Surrogate-model predictions

1. alpha-GaN, Ba_Ga-C_Ga complex: ML-HSE06 (remark: shallow levels aren't counted) transition level above valence band (+1/0) 0.99 eV